Estimated by a model fitted to DFT

ML-estimated HSE06 gives interstitially diffusing Te with charge +2 in GaP (zinc-blende) an energy barrier for diffusion (excluding formation) of 1.49 eV. estimated HSE06 predicts that the Al_Zr substitutional defect in the first coordination shell of the C_i defect in monoclinic ZrO2 has a binding energy of the -3 complex of 0.14 eV. ML-predicted HSE06 gives the Ti_Hf-W_Hf pair in monoclinic HfO2 (P21/c) a binding energy (positive if they attract) (Ti_Hf(-2) + W_Hf(-1) → Ti_Hf–W_Hf(-3)) of -0.37 eV. estimated HSE06 predicts that interstitially diffusing Al, q = +1 in ZnTe (zinc-blende) has a migration enthalpy of 0.95 eV. ML-HSE06 gives the Sc_Si-Sn_Si complex in beta-Si3N4 (P63/m) a complex binding energy, Sc_Si(0) + Sn_Si(0) → Sc_Si–Sn_Si(0) of 0.05 eV. ML-estimated HSE06 gives the C-on-B substitution paired with Ge on the B sublattice at nearest-neighbour distance in h-BN (P63/mmc) a binding energy with pair and constituents neutral of 1.81 eV. ML-HSE06 predicts that the 1NN complex of the S_N substitutional defect with the P_Al substitutional defect in wurtzite AlN (P63mc) has a binding energy (positive if they attract) (P_Al(0) + S_N(+1) → P_Al–S_N(+1)) of 1.06 eV. ML-predicted HSE06 gives a complex of iron at an interstitial site and vanadium at an interstitial site in aluminum arsenide a binding energy E_b (Fermi level at the valence band maximum, isolated defects minus complex) of -0.5 eV. surrogate HSE06 predicts that a complex of substitutional I on the S site and one Se atom in place of a host S atom at nearest-neighbour separation in 2H-WS2 (P63/mmc) has a complex binding energy with E_F at the valence band's top of -0.09 eV. ML-estimated HSE06 predicts that Sn on Y's site next to interstitial vanadium (V, which isn't a vacancy) in cubic Y2O3 (Ia-3) (remark: shallow levels aren't counted) has a charge-state transition level (-1/-2) referenced to the VBM of 5.02 eV. ML-r2SCAN predicts that Zr migration by the interstitial mechanism in GaN (P63mc) (wurtzite, charge +4) has a migration enthalpy of 1.7 eV. ML-estimated HSE06 predicts that the Co_i-F_i pair in diamond cubic Si (Fd-3m) (remark: shallow levels aren't counted) has a transition level above valence band (+2/0) of 0.26 eV.